Surrogate-model predictions for real and hypothetical materials (not first-principles results)

ML-r2SCAN gives Sr2AgIn2 [Amm2] a Drude plasma frequency of 3.47 eV. ML-r2SCAN predicts that Hf<sub>2</sub>Zr<sub>4</sub>Al<sub>3</sub>Cu<sub>3</sub> intermetallic [No. 149] has a Drude plasma frequency of 2.24 eV. ML-r2SCAN gives the hafnium cobalt oxide Hf<sub>6</sub>CoO<sub>2</sub> [No. 189] a Drude plasma frequency of 3.27 eV. ML-r2SCAN predicts that ZrNi6Sn [P4/mmm] has a Drude plasma frequency of 2.34 eV. ML-r2SCAN predicts that Ni<sub>5</sub>Au<sub>4</sub>Sn intermetallic [No. 8] has a Drude plasma frequency of 4.39 eV. ML-r2SCAN predicts that NaAg<sub>13</sub> intermetallic [No. 226] has a Drude plasma frequency of 6.92 eV. ML-r2SCAN gives Hf<sub>2</sub>Ni<sub>9</sub>Sn intermetallic [No. 164] a Drude plasma frequency of 2.00 eV. ML-r2SCAN+rVV10, from the Fermi surface gives IrTaNbO7 [P21/c] an average unscreened plasma frequency of 1.18 eV. ML-r2SCAN gives TiZrRh intermetallic [No. 107] a Drude plasma frequency of 3.87 eV. ML-r2SCAN predicts that the copper zinc germanide Cu<sub>2</sub>ZnGe [No. 12] has a Drude plasma frequency of 6.72 eV. ML-r2SCAN+rVV10 gives the chromium vanadium selenide Cr<sub>4</sub>VSe<sub>8</sub> [No. 164] a Drude plasma frequency of 1.35 eV. ML-r2SCAN predicts that Sr3Cu3Sn8 [C2/m] has a Drude plasma frequency of 3.68 eV. ML-r2SCAN gives Ca<sub>2</sub>Fe<sub>22</sub>Co<sub>3</sub>Ir<sub>2</sub> intermetallic [No. 8] a Drude plasma frequency of 3.24 eV. ML-r2SCAN gives Co<sub>5</sub>PdPt<sub>2</sub> intermetallic [No. 139] a Drude plasma frequency of 6.04 eV. ML-r2SCAN gives ZrVSi<sub>2</sub>As<sub>2</sub> [No. 99] a Drude plasma frequency of 3.22 eV. ML-r2SCAN predicts that Pd<sub>7</sub>Bi<sub>2</sub> intermetallic [No. 136] has a Drude plasma frequency of 3.44 eV. ML-r2SCAN gives Na2TcPb [Pbcm] a Drude plasma frequency of 2.78 eV. ML-r2SCAN gives the magnesium gold arsenide MgAuAs [No. 160] a Drude plasma frequency of 2.26 eV. ML-r2SCAN gives Hf10Fe18Ag5Pt27 [P4/mmm] a Drude plasma frequency of 3.34 eV. ML-r2SCAN predicts that YSc<sub>2</sub>Ga<sub>2</sub> intermetallic [No. 127] has a Drude plasma frequency of 2.67 eV. ML-r2SCAN gives Ca<sub>2</sub>Zn<sub>2</sub>In intermetallic [No. 127] a Drude plasma frequency of 4.94 eV. ML-r2SCAN+rVV10 predicts that MgSn2Sb2 [C222] has a Drude plasma frequency of 1.63 eV. ML-r2SCAN gives the barium silver aluminum silicide Ba<sub>2</sub>AgAl<sub>4</sub>Si<sub>3</sub> [No. 115] a Drude plasma frequency of 3.59 eV. ML-r2SCAN predicts that WRhPt2 [I-4m2] has a Drude plasma frequency of 5.10 eV. ML-r2SCAN predicts that Ca<sub>3</sub>Ce<sub>9</sub>Cd<sub>8</sub>Ga<sub>36</sub> intermetallic [No. 65] has a Drude plasma frequency of 2.21 eV. ML-r2SCAN gives SrTi<sub>2</sub>Zn<sub>6</sub>Co<sub>2</sub>Cu [No. 191] a Drude plasma frequency of 2.56 eV. ML-r2SCAN gives Nb<sub>2</sub>Ru<sub>2</sub>Zn intermetallic [No. 63] a Drude plasma frequency of 3.21 eV. ML-r2SCAN gives Hf<sub>5</sub>Mg<sub>2</sub>Ni<sub>2</sub>Ag intermetallic [No. 127] a Drude plasma frequency of 2.54 eV. ML-r2SCAN gives FeIr<sub>4</sub>Ga<sub>3</sub> intermetallic [No. 123] a Drude plasma frequency of 3.89 eV. ML-r2SCAN predicts that Tl<sub>2</sub>Ge<sub>3</sub>Te<sub>9</sub> [No. 44] has a Drude plasma frequency of 1.13 eV. ML-r2SCAN+rVV10 gives CaLa<sub>2</sub>In<sub>3</sub> intermetallic [No. 164] a Drude plasma frequency of 3.12 eV. ML-r2SCAN predicts that the zinc ruthenium germanide ZnRuGe [No. 129] has a Drude plasma frequency of 2.88 eV.